In$_{0.75}$Ga$_{0.25}$As$_{0.5625}$P$_{0.4375}$/Cd$_x$Mg$_{1-x}$S (x = 0.5625) interface on InP(001) by ML-HSE06 + spin-orbit coupling (remark: this method failed a lab check) → VBM of In$_{0.75}$Ga$_{0.25}$As$_{0.5625}$P$_{0.4375}$ relative to Cd$_{0.5625}$Mg$_{0.4375}$S 1.53 eV
InAs$_{1-x}$Sb$_x$ (x = 0.1875)/Al$_x$Ga$_{1-x}$Sb (x = 0.8125) interface on GaSb(001) by ML-HSE06 + spin-orbit coupling (remark: this method failed a lab check) → VBM of InAs$_{0.8125}$Sb$_{0.1875}$ relative to Al$_{0.8125}$Ga$_{0.1875}$Sb -0.06 eV
Al$_{0.8125}$Ga$_{0.1875}$As$_{0.6875}$P$_{0.3125}$/Al$_x$Ga$_{1-x}$P (x = 0.1875) interface on GaAs(110) by ML-HSE06 + spin-orbit coupling (remark: this method failed a lab check) → VBM of Al$_{0.8125}$Ga$_{0.1875}$As$_{0.6875}$P$_{0.3125}$ relative to Al$_{0.1875}$Ga$_{0.8125}$P -0.13 eV
Al$_x$Ga$_{1-x}$As (x = 0.5625)/In$_x$Ga$_{1-x}$As (x = 0.1875) interface on GaAs(001) by ML-HSE06 + spin-orbit coupling (remark: this method failed a lab check) → VBM of Al$_{0.5625}$Ga$_{0.4375}$As relative to In$_{0.1875}$Ga$_{0.8125}$As -0.40 eV
GaAs/AlAs$_{1-x}$Sb$_x$ (x = 0.375) interface on GaSb(001) by ML-HSE06 + spin-orbit coupling (remark: this method failed a lab check) → VBM of GaAs relative to AlAs$_{0.625}$Sb$_{0.375}$ 0.33 eV
In$_{0.5}$Al$_{0.1875}$Ga$_{0.3125}$As/Al$_x$Ga$_{1-x}$Sb (x = 0.75) interface on In$_{0.9375}$Ga$_{0.0625}$P(001) by ML-HSE06 + spin-orbit coupling (remark: this method failed a lab check) → VBM of In$_{0.5}$Al$_{0.1875}$Ga$_{0.3125}$As relative to Al$_{0.75}$Ga$_{0.25}$Sb -0.70 eV
Hg0.125Cd0.875Te/CdTe on Zn0.1875Cd0.8125Te(001) by ML-HSE06 + spin-orbit coupling (remark: this method failed a lab check) → VBM of Hg$_{0.125}$Cd$_{0.875}$Te relative to CdTe 0.08 eV
ZnS/Hg0.125Zn0.875S on InP(110) by ML-HSE06 + spin-orbit coupling (remark: this method failed a lab check) → VBM of ZnS relative to Hg$_{0.125}$Zn$_{0.875}$S -0.07 eV
AlAs0.875Sb0.125/AlAs0.25Sb0.75 on GaAs(001) by ML-HSE06 + spin-orbit coupling (remark: this method failed a lab check) → VBM of AlAs$_{0.875}$Sb$_{0.125}$ relative to AlAs$_{0.25}$Sb$_{0.75}$ -0.81 eV
In$_{0.3125}$Al$_{0.1875}$Ga$_{0.5}$Sb/In$_{0.125}$Al$_{0.1875}$Ga$_{0.6875}$Sb interface on Al$_{0.5}$Ga$_{0.5}$Sb(001) by ML-HSE06 + spin-orbit coupling (remark: this method failed a lab check) → VBM of In$_{0.3125}$Al$_{0.1875}$Ga$_{0.5}$Sb relative to In$_{0.125}$Al$_{0.1875}$Ga$_{0.6875}$Sb 0.06 eV
GaAs$_{1-x}$Sb$_x$ (x = 0.3125)/Al$_x$Ga$_{1-x}$P (x = 0.25) interface on GaAs(001) by ML-HSE06 + spin-orbit coupling (remark: this method failed a lab check) → VBM of GaAs$_{0.6875}$Sb$_{0.3125}$ relative to Al$_{0.25}$Ga$_{0.75}$P 0.92 eV
Al$_x$Ga$_{1-x}$Sb (x = 0.1875)/InP interface on GaAs(110) by ML-HSE06 + spin-orbit coupling (remark: this method failed a lab check) → VBM of Al$_{0.1875}$Ga$_{0.8125}$Sb relative to InP 1.30 eV